Machine-learning estimates for materials that may not exist

formula	space group	theory	ΔE_f [eV per atom]
Cs2Na4Co2O5	P42/mnm	ML-r2SCAN+rVV10	-1.4